Formula, Symmetry, Functional, Result
HgCdS₂, P4̄m2, ML-r²SCAN, highest phonon frequency ω_max 294 cm^-1
Ga₂Y₁₀TeSe₇, Pm, ML-PBEsol, mean atomic volume 24.1 A^3/atom